Estimated by a model fitted to DFT

estimated r2SCAN+rVV10 predicts that the TiSi2 (001) [Cmcm]/monoclinic Sr2Ru3O10 (100) interface has a work of separation of 2.65 J m-2. estimated r2SCAN+rVV10 gives the hexagonal PtSb (10-10)/D0a TaNi3 (100) interface a work of separation of 2.6 J m-2. estimated r2SCAN+rVV10 predicts that the L12 NbIr3 (110)/tetragonal CuAlSe2 (110) interface (remark: this method failed a lab check: work of separation) has a work of separation of 2.74 J m-2. estimated r2SCAN+rVV10 gives the orthorhombic Co2Si (100)/orthorhombic CuTe (001) interface a work of separation of 2.14 J m-2. estimated r2SCAN+rVV10 predicts that the L12 ThRh3 (100)/orthorhombic Rb2Se3 (010) interface (remark: this method failed a lab check: work of separation) has a work of separation of 2.1 J m-2. estimated r2SCAN+rVV10 gives the rhombohedral PdCoO2 (01-12)/cubic CdS (110) interface (remark: this method failed a lab check: work of separation) a work of separation of 1.09 J m-2. estimated r2SCAN+rVV10 gives Fd-3m LiGa(111) on P-31c Ti6O(0001) a work of separation of 2.12 J m-2. estimated r2SCAN+rVV10 predicts that the tetragonal CoPt (101)/cubic TaN (100) interface has a work of separation of 3.54 J m-2. estimated r2SCAN+rVV10 predicts that Fm-3m Ca(111) on P-3m1 HfTe2(0001) has a work of separation of 1.64 J m-2. estimated r2SCAN+rVV10 predicts that the α2-Ti3Al (0001)/cubic SrTiO3 (110) interface (remark: this method failed a lab check: work of separation) has a work of separation of 2.6 J m-2. estimated r2SCAN+rVV10 predicts that the tetragonal Fe2B (001)/β-WP2 (010) interface has a work of separation of 2.88 J m-2. estimated r2SCAN+rVV10 predicts that the orthorhombic PdGe (011)/cubic Cu3Au (100) interface has a work of separation of 2.62 J m-2. estimated r2SCAN+rVV10 predicts that the tetragonal MgF2 (100)/cubic Ca3SnO (100) interface has a work of separation of 0.72 J m-2. estimated r2SCAN+rVV10 predicts that the fcc Al (100)/orthorhombic KAuO2 (010) interface (remark: this method failed a lab check: work of separation) has a work of separation of 0.25 J m-2. estimated r2SCAN+rVV10 gives the triclinic CaGe2O5 (010)/hexagonal BN (0001) interface a work of separation of 0.27 J m-2. estimated r2SCAN+rVV10 gives the hexagonal SrAg5 (11-21)/rhombohedral IrF3 (01-12) interface (remark: this method failed a lab check: work of separation) a work of separation of 2.34 J m-2. estimated r2SCAN+rVV10 gives the tetragonal ZnGeAs2 (101)/monoclinic Ga2O3 (100) interface a work of separation of 0.38 J m-2. estimated r2SCAN+rVV10 predicts that RuAl (110)/Sr-terminated SrVO3 (001) (cubic perovskite type) (remark: this method has passed no lab check, and failed one on pairs that react) has a work of separation of 1.05 J m-2. estimated r2SCAN+rVV10 predicts that the monoclinic TaSb2 (10-1)/A15 Nb3Te (111) interface has a work of separation of 2.36 J m-2. estimated r2SCAN+rVV10 gives RuAl (110)/N-terminated Ta2N (11−21) (ε-Fe2N type) (remark: this method has passed no lab check, and failed one on pairs that react) a work of separation of 3.3 J m-2. estimated r2SCAN+rVV10 predicts that the pyrite-type PdSb2 (100)/trigonal PtSe2 (0001) interface has a work of separation of 0.42 J m-2. estimated r2SCAN+rVV10 predicts that the α-Ge3N4 (10-10)/trigonal GeO2 (01-11) interface has a work of separation of 1.45 J m-2. estimated r2SCAN+rVV10 predicts that the tetragonal InBi (001)/orthorhombic PdGe (101) interface has a work of separation of 1.03 J m-2. estimated r2SCAN+rVV10 gives the antifluorite K2Te (110)/tetragonal Cu2CdSnS4 (001) interface a work of separation of 0.61 J m-2.